1. Mo4NbSc (F-43m): ML-DFT-r2SCAN cohesive energy 5.50 eV/atom
2. MgAg2SiTeSe3 (Cm): ML-r2SCAN+rVV10 widest phonon gap 88 cm-1
3. Y2Te2S (Pbcn), at T = 300 K: ML-r2SCAN+rVV10 isochoric heat capacity 1.35 MJ/(m³ K)
4. TlI2 (Pnna): ML-r2SCAN+rVV10 shifted to the HSE06 gap onset of direct absorption at 1 per μm 2.16 eV